Estimates for ideal, clean interfaces

We ran ML-estimated r²SCAN+rVV10 on LaSn3(110) on a Pd2Si(10-10) substrate and found that its work of separation is 2.4 J/m².
When P-6m2 TaN(10-10) on P63/mmc BaNiO3(10-10) is calculated with ML-estimated r²SCAN+rVV10 (remark: this method failed a lab check: work of separation), the work of separation is 0.47 J/m².
We ran ML-estimated r²SCAN+rVV10 on ZnRh2O4(100) on a MgO(100) substrate and found that its work of separation is 1.5 J/m².
When Ti2O(01-11) on a NbSb2(20-1) substrate is calculated with ML-estimated r²SCAN+rVV10, the work of separation is 2.4 J/m².
We ran ML-estimated r²SCAN+rVV10 on Bi2O2Se(101) on a BaZnF4(010) substrate and found that its work of separation is 0.31 J/m².
We ran ML-estimated r²SCAN+rVV10 on Ta2Se3(10-1) on a ZrIr3(110) substrate and found that its work of separation is 2.1 J/m².
When Co(0001) deposited on GeO2(0001) (quartz structure) is calculated with ML-estimated r²SCAN+rVV10 (remark: this method failed a lab check: a work of adhesion's change between two substrates), the work of separation is 0.34 J/m².
We ran ML-estimated r²SCAN+rVV10 on Sc3InN(100) on a HgPo(100) substrate and found that its work of separation is 2.86 J/m².
We ran ML-estimated r²SCAN+rVV10 on I41/amd LuPO4(110) on P-3m1 AgScSe2(10-12) and found that its work of separation is 0.43 J/m².
We ran ML-estimated r²SCAN+rVV10 on I4/mcm Hf2Si(001) on P41212 TeO2(101) (remark: this method failed a lab check: work of separation) and found that its work of separation is 5.15 J/m².
When Mo2GaC(0001) on a Li(100) substrate is calculated with ML-estimated r²SCAN+rVV10, the work of separation is 2.54 J/m².
When P63mc MoN(11-20) on R3m NiS(10-11) is calculated with ML-estimated r²SCAN+rVV10, the work of separation is 3.01 J/m².
When NbC(100) on an Y6WO12(01-12) substrate is calculated with ML-estimated r²SCAN+rVV10 (remark: this method failed a lab check: work of separation), the work of separation is 1.18 J/m².
When YMg(100) on a Lu2WO6(100) substrate is calculated with ML-estimated r²SCAN+rVV10 (remark: this method failed a lab check: work of separation), the work of separation is 2.62 J/m².
When PtTe2(0001) on a Sb2TeSe2(0001) substrate is calculated with ML-estimated r²SCAN+rVV10 (remark: this method failed a lab check: work of separation), the work of separation is 0.4 J/m².
When Mo3Si(100) on a Ba2ZnSb2(010) substrate is calculated with ML-estimated r²SCAN+rVV10 (remark: this method failed a lab check: work of separation), the work of separation is 1.78 J/m².
When VRh3(100) on a FeSe2(101) substrate is calculated with ML-estimated r²SCAN+rVV10 (remark: this method failed a lab check: work of separation), the work of separation is 2.76 J/m².
When CoSn(10-10) on a Ge(100) substrate is calculated with ML-estimated r²SCAN+rVV10 (remark: this method failed a lab check: work of separation), the work of separation is 2.91 J/m².
We ran ML-estimated r²SCAN+rVV10 on NbSb2(10-1) on a Nb3Ge(100) substrate and found that its work of separation is 2.57 J/m².
We ran ML-estimated r²SCAN+rVV10 on Ti(0001) deposited on MoSi-terminated Mo3Si(001) (A15 structure) (remark: this method has passed no lab check, and failed one on pairs that react) and found that its work of separation is 4.75 J/m².
We ran ML-estimated r²SCAN+rVV10 on F-43m AlSb(110) on I4/mcm KN3(001) and found that its work of separation is 0.42 J/m².
We ran ML-estimated r²SCAN+rVV10 on XeF4(10-2) on a BaO(100) substrate and found that its work of separation is 1 J/m².
When Ta3Al2C(100) on a BaTe(100) substrate is calculated with ML-estimated r²SCAN+rVV10 (remark: this method failed a lab check: work of separation), the work of separation is 1.57 J/m².
We ran ML-estimated r²SCAN+rVV10 on Cu3TaS4(110) on an YScO3(100) substrate and found that its work of separation is 1.11 J/m².
We ran ML-estimated r²SCAN+rVV10 on Pb(111) on a BaSe3(001) substrate (remark: this method failed a lab check: work of separation) and found that its work of separation is 0.53 J/m².
We ran ML-estimated r²SCAN+rVV10 on NbC(100) on a Zr2Si(001) substrate and found that its work of separation is 3.16 J/m².
We ran ML-estimated r²SCAN+rVV10 on MnS(100) on a Bi2O2Se(103) substrate and found that its work of separation is 0.7 J/m².
When NdCd(111) on a CaGa4O7(100) substrate is calculated with ML-estimated r²SCAN+rVV10 (remark: this method failed a lab check: work of separation), the work of separation is 3.1 J/m².
When Cu3Al(001) on a ScAl3(100) substrate is calculated with ML-estimated r²SCAN+rVV10, the work of separation is 2.77 J/m².
We ran ML-estimated r²SCAN+rVV10 on LaSF(001) on a V2Se9(110) substrate and found that its work of separation is 0.42 J/m².
When Ir(111) deposited on Sr-terminated SrZrO3(010) (orthorhombic perovskite structure) is calculated with ML-estimated r²SCAN+rVV10 (remark: this method failed a lab check: a work of adhesion's change between two substrates), the work of separation is 1.11 J/m².
We ran ML-estimated r²SCAN+rVV10 on TaNi2(001) on a Ta(100) substrate and found that its work of separation is 4.73 J/m².